crystal & symmetry & theory & volume [Å³ per atom] \\
\hline
Sc9Al9Fe4Pd2 & P4/mmm & ML-r²SCAN & 17.3 \\